{"formula": "SrZrCl6", "sg": "Fm-3m, no. 225", "case": "(111) slab, from the bulk band edges", "xc": "ML-HSE06", "IP [eV]": 8.78}
{"formula": "Sr4Ca6La5Sb5N5", "sg": "P4/mmm, no. 123", "xc": "ML-r2SCAN", "rigidity modulus [GPa]": 42.2}
{"formula": "a-Ti37Ga5Te58", "xc": "ML-r2SCAN with HSE06's shift", "remark": "a learned potential made the glass; this method failed a lab check", "predicted Tauc optical gap [eV]": 1.39}
{"formula": "FeInCl6", "sg": "R-3, no. 148", "xc": "ML-GW (G₀W₀@r2SCAN)", "predicted bandgap [eV]": 3.15}
{"formula": "Cu(111) on Ti-ended CaTiO3(010) (orthorhombic perovskite structure)", "xc": "ML-r2SCAN+rVV10", "remark": "this method failed a lab check", "reversible work per unit area to separate the interface into two free surfaces [J m⁻²]": 1.09}
{"formula": "Sr10LaMn4Si9", "sg": "Cmc2_1, no. 36", "xc": "ML-r2SCAN", "rigidity modulus [GPa]": 28.5}
{"formula": "β-In0.25Ga1.75O3/β-Al1.5Ga0.5O3 on β-Ga2O3(−201)", "xc": "an ML model of a dielectric-dependent hybrid + spin-orbit coupling", "remark": "this method failed a lab check", "valence band offset E_v(β-In0.25Ga1.75O3) − E_v(β-Al1.5Ga0.5O3) [eV]": 0.50}
{"formula": "amorphous Y0.8Hf0.2O0.97N0.42 deposited on GaN", "xc": "ML-r2SCAN with hybrid band edges", "remark": "a learned potential made the glass; this method failed a lab check", "conduction band offset E_c(Y0.8Hf0.2O0.97N0.42) − E_c(GaN) [eV]": 1.00}
{"formula": "Mo5C12", "sg": "R-3m, no. 166", "xc": "ML-r2SCAN", "electrical resistivity at 300 K [μΩ-cm]": 15.2}
{"formula": "SrSiF6", "sg": "R-3, no. 148", "xc": "ML-HSE06", "predicted bandgap [eV]": 9.93}
{"formula": "C20H19Br", "sg": "Pc, no. 7", "xc": "ML-r2SCAN+rVV10", "effective mass of electrons [m₀]": 4.8}
{"formula": "La3O2N", "sg": "Pnma, no. 62", "case": "(021) slab", "xc": "an ML model of the study of adsorption in HSE06 (starting from r2SCAN's structures)", "HSE06-calculated hydrogen adsorption energy ΔE_H [eV]": -0.80}
{"formula": "amorphous Hf48La26Si21Mo5 oxide", "xc": "ML-r2SCAN", "remark": "a learned potential made the glass", "ε_s": 16.6}
{"formula": "KNbO3/Y0.5La0.5ScO3 heterojunction on a (001) PrScO3 substrate", "xc": "an ML model of a dielectric-dependent hybrid + spin-orbit coupling", "remark": "this method failed a lab check", "valence band offset E_v(KNbO3) − E_v(La0.5Y0.5ScO3) [eV]": 0.26}
{"formula": "a-Si65C35 (ρ = 2.342 g/cm³)", "xc": "ML-r2SCAN+rVV10", "remark": "a learned potential made the glass", "tensile modulus [GPa]": 151}
{"formula": "NaCuSe", "sg": "Pnma, no. 62", "xc": "ML-r2SCAN", "ε_s": 8.0}
{"formula": "CsCaF3 (100) (Pm-3m) with a CuTe (001) (Pmmn) overlayer", "xc": "ML-r2SCAN+rVV10 with HSE06 band edges", "remark": "this method failed a lab check", "n-type SBH [eV]": 5.17}
{"formula": "SrCd2Sb2", "sg": "Pnma, no. 62", "case": "(101) slab", "xc": "ML-r2SCAN", "IP [eV]": 3.87}
{"formula": "monolayer Bi2Te3 on Pb(100)", "xc": "ML-r2SCAN+rVV10", "unrelaxed work of separation W_sep [J m⁻²]": 0.39}
{"formula": "CaZr2", "sg": "P6/mmm, no. 191", "xc": "ML-r2SCAN", "plasma frequency [eV]": 3.18}
{"formula": "amorphous Si69Ge17Al14 oxynitride with 49% N", "xc": "ML-r2SCAN+rVV10", "remark": "a learned potential made the glass", "E_form [eV/atom]": -1.81}
{"formula": "stack of two GaGeS monolayers", "xc": "ML-r2SCAN+rVV10", "remark": "this method failed a lab check", "energy per unit area required to separate the layers [J m⁻²]": 0.253}
{"formula": "K2Ni(CN)2", "sg": "P4_2/mnm, no. 136", "xc": "ML-r2SCAN+rVV10", "rigidity modulus [GPa]": 12.4}
{"formula": "Ba6Sb2AsTe", "sg": "P2_1/c, no. 14", "xc": "ML-r2SCAN+rVV10", "predicted bandgap [eV]": 0.00}